compound	space group	system	theory	remark	result
body-centered cubic tungsten	-	dilute-limit Mn incorporation	ML-DFT-r2SCAN	-	heat of solution from its element 0.63 eV
V9Te3Se16	Cmc21	-	ML-DFT-r2SCAN	-	formation energy -0.77 eV per atom
amorphous Ti31P69 (at.%, ρ = 2.484 g/cm³)	-	-	ML-r2SCAN+rVV10	a learned potential made the glass	formation energy -0.55 eV/atom
amorphous Al2O3–SrO (35.1 mol% Al2O3, 64.9 mol% SrO)	-	-	ML-r2SCAN+rVV10	a learned potential made the glass	formation energy -3.25 eV/atom
VNiSb2	Pnma	-	ML-DFT-HSE06	-	estimated band gap 0.00 eV
La2YNi2	R3m	(11-20) surface	ML-DFT-r2SCAN	-	work function 2.79 eV
ScGa2 contact to 4H-SiC(0001)	-	-	ML-DFT-r2SCAN	-	interface energy 1.53 J/m²
AlRaCoO4	P2/m	-	ML-r2SCAN+U	-	formation energy -2.44 eV per atom
amorphous SnO2–GeO2–SiO2 (56 mol% SnO2, 25 mol% GeO2, 19 mol% SiO2)	-	-	ML-r2SCAN with HSE06's shift	a learned potential made the glass; this method failed a lab check	estimated Tauc gap 2.99 eV
Ba4Nb2TcO12	P1	-	ML-DFT-r2SCAN	-	estimated band gap 0.45 eV
amorphous Au63Si30Ca7 oxide	-	-	ML-DFT-r2SCAN	a learned potential made the glass	static dielectric constant 10.6
SrPbGe3O9	P-6c2	-	ML-DFT-r2SCAN	-	estimated band gap 2.56 eV
La3TiO5(OH)3	P2/m	-	ML-DFT-HSE06	-	estimated band gap 5.17 eV
Zr2Ga contact to Si(001), with Mo segregation	-	-	ML-r2SCAN with HSE06 band edges	this method failed a lab check	electron barrier 0.25 eV
face-centered cubic Ag(100) on top of antiperovskite Sr3BiN(110)	-	-	ML-r2SCAN+rVV10	this method failed a lab check	work of separation 0.88 J/m²
InxGa1−xAs (x = 0.75)–In0.375Ga0.625As0.875P0.125 heterointerface grown on InAs(001)	-	-	ML-HSE06 + spin-orbit coupling	this method failed a lab check	electron barrier from the first layer into the second 0.14 eV